{"compound": "orthorhombic perovskite GdGaO3(100) grown on tetragonal CuGaS2(110)", "method": "ML-r²SCAN+rVV10 with HSE06 band edges", "remark": "4f levels left out", "valence offset (film less substrate) [eV]": -2.97}
{"compound": "Rh3PdGe2", "space_group": "Pmc2_1, #26", "method": "ML-r2SCAN meta-GGA", "estimated band gap [eV]": 0.00}
{"compound": "monolayer WS2 on AuIn2(111)", "method": "ML-r²SCAN+rVV10", "unrelaxed work of separation [J/m²]": 0.40}
{"compound": "film of Co(0001) on BiOCl(001)", "method": "ML-r²SCAN+rVV10 with HSE06 band edges", "electron barrier [eV]": -0.11}
{"compound": "Ra2Ca2SnGeO8", "space_group": "P-1, #2", "method": "ML-r2SCAN meta-GGA", "mean lattice thermal conductivity with one isotope of each element at 300 K by the Boltzmann equation in r2SCAN [W/(m K)]": 1.67}
{"compound": "Rh(Na) alloy at 600 K", "method": "ML-r2SCAN meta-GGA", "free energy of segregation to grain boundaries [eV]": -0.75}
{"compound": "InAlSb2", "space_group": "I-42d, #122", "system": "Al_i", "method": "ML-r²SCAN+rVV10 with HSE06 band edges", "remark": "further charges may be stable", "transition level above valence band (+1/0) [eV]": 1.37}
{"compound": "La3Pt2Al3", "space_group": "Pmmn, #59", "method": "ML-r2SCAN meta-GGA", "shear modulus [GPa]": 25.3}
{"compound": "ScAl3C3", "space_group": "P63/mmc", "system": "Fe on Sc's site", "method": "ML-r²SCAN with HSE06 band edges", "remark": "further charges may be stable", "transition level above valence band (0/-1) [eV]": 0.36}
{"compound": "film of Pd(001) on NbO(110)", "method": "ML-r²SCAN+rVV10", "remark": "this method failed a lab check", "work of separation [J/m²]": 3.66}
{"compound": "Sr4Pb3S4O6", "space_group": "I4/mmm, #139", "system": "(001) surface, from the bulk band edges", "method": "ML-r2SCAN meta-GGA", "ionization potential [eV]": 5.16}
{"compound": "Pt3In4", "space_group": "R-3m, #166", "system": "(01-15) surface", "method": "ML-r2SCAN meta-GGA", "surface energy [J/m²]": 0.98}
{"compound": "nickel", "system": "dilute Ba dopant", "method": "ML-r2SCAN meta-GGA", "heat of solution from its element [eV]": 5.00}
{"compound": "Ba6La4Y2O15", "space_group": "I-4c2, #120", "method": "ML-r2SCAN meta-GGA", "shear modulus [GPa]": 43.0}
{"compound": "Ni in Rh at 850 K", "method": "ML-r2SCAN meta-GGA", "free energy of segregation to grain boundaries [eV]": -0.21}
{"compound": "MgAl3ZrN5", "space_group": "R3m", "system": "(41-50) surface", "method": "ML-r²SCAN+rVV10", "ionization potential [eV]": 4.67}
{"compound": "amorphous Si66Al34 oxynitride with 33% N", "method": "ML-r2SCAN meta-GGA", "remark": "a learned potential made the glass", "formation energy [eV/atom]": -2.28}
{"compound": "Sr2EuYMg2Ta2O12", "space_group": "C2/m", "system": "neutral O vacancy, O-rich", "method": "ML-r2SCAN meta-GGA", "defect formation energy [eV]": 4.47}
{"compound": "Fr3InP2", "space_group": "Ibam", "method": "ML-r²SCAN and r²SCAN+rVV10", "electronic permittivity": 6.72}
{"compound": "CuAu(101) on WSi2(110) (molybdenum disilicide structure)", "method": "ML-r²SCAN+rVV10", "remark": "this method failed a lab check", "work of separation [J/m²]": 2.81}
{"compound": "strontium metasilicate", "space_group": "P2_1/c, #14", "system": "La_Sr", "method": "ML-r²SCAN with HSE06 band edges", "remark": "further charges may be stable", "transition level above valence band (+1/0) [eV]": 5.82}
{"compound": "TlGd(PO4)2", "space_group": "I-4m2, #119", "system": "N_P, in the growth limit that most favours this defect", "method": "ML-r²SCAN with HSE06 band edges", "remark": "further charges may be stable", "formation energy with Fermi level in mid gap [eV]": 5.02}
{"compound": "HgBeTe2", "space_group": "I-42d, #122", "system": "Te_Hg", "method": "ML-r²SCAN+rVV10 with HSE06 band edges", "remark": "further charges may be stable", "transition level above valence band (+1/0) [eV]": 0.39}
{"compound": "Zn0.9Hf0.1O1.1/Ge stack", "method": "ML-r²SCAN with hybrid band edges", "remark": "a learned potential made the glass; this method failed a lab check", "electron barrier [eV]": 0.36}